A machine-learned model estimated all of the following values to approximate the stated functional; they are not calculations or measurements. Some random noise has been added.

Modelling substitutional C at the boundary between Si(001) and a film of Hf (hcp) (remark: an idealized interface) with ML-predicted r2SCAN, one finds that the interface segregation energy (lowest-energy interface site minus semiconductor bulk site) is -1.5 eV.
Q: What is the ML-predicted r2SCAN+rVV10 work of adhesion (energy per area to part the interface into relaxed surfaces, leaving the impurity where the energy is lower) for the Ir(001)/ReO3(110) (rhenium trioxide structure) junction incorporating F at a dose of 1.3e15 cm^-2 (remark: this method has passed no lab check, and failed one on pairs that react)? A: 1.48 J/m².
We consider the B_Si substitutional defect paired with one Ta atom in place of a host Si atom at nearest-neighbour distance in 3C-SiC, for which the ML-predicted HSE06 binding energy (drop in energy from two distant neutral defects to one neutral pair) is about 2.2 eV.
For a pair of adjacent defects in wurtzite ZnO comprising one Hf atom in an interstitial position and a single Si atom replacing O, the ML-predicted HSE06 neutral-pair binding energy is about 3.1 eV.
Note that the ML-predicted r2SCAN interface segregation energy for N at an interstitial site at the buried interface of amorphous Tm0.7Al0.3O0.91N0.39-covered SiGe3(001) (remark: an idealized interface; a learned potential made the glass) is about 0.13 eV.
The ML-predicted HSE06 number for the binding energy (cost of moving the two defects far apart, all species neutral) of an interstitial vanadium atom adjacent to Sn on a host lattice site in silicon is 0.4 eV.
At the ML-predicted r2SCAN level, the relaxed adhesion energy (work per area to split the interface, minimized over which surface keeps the impurity) for an overlayer of Ta(110) on TiB(101) (FeB structure) with 5.8e14 S atoms per square centimetre at the buried interface (remark: not checked against measurements) is about 1.8 J/m2.
For substitutional Mg on the Ga site paired with a single Ru atom replacing Ga at nearest-neighbour distance in zinc-blende GaAs (remark: all defects neutral), the defect-defect binding energy expected from ML-predicted HSE06 is about 0.46 eV.
ML-predicted r2SCAN predicts the best-site segregation energy for the B-on-Si substitution at the junction of YIn3 and Si(110) (remark: an idealized interface) to be -0.5 eV.
Going by ML-predicted r2SCAN, the bulk-to-interface segregation energy for Te on a host lattice site at the interface of Si(110) with an overlayer of HfZn2 (relaxed from COD 7221109) (remark: an idealized interface) should be -1.8 eV.
For Cl at an interstitial site at the interface of PdGe on Si(111) (remark: an idealized interface), we find the ML-predicted r2SCAN interfacial dopant segregation energy to be about -3.0 eV.
The table lists the ML-predicted HSE06 neutral binding energy (referenced to the two isolated neutral defects, positive if pairing is favoured) for SiGe, ordered as zinc blende (the real alloy is random) containing a single Sn atom replacing Si and one Sb atom in place of a host Si atom as nearest neighbours as 0.4 eV.
Modelling a monovacancy with two Al and two C substituted in its first shell in Si (Fd-3m) (remark: all defects neutral) with ML-predicted HSE06, one finds that the total binding energy is about 2.8 eV.
In ML-predicted r2SCAN+rVV10, the relaxed separation energy per unit area associated with Rh(001) on zircon-type ScPO4(100) with 4.4 F atoms per square nanometre trapped beneath the film (remark: this method failed a lab check: a work of adhesion's change between two substrates) is 1.37 J/m².
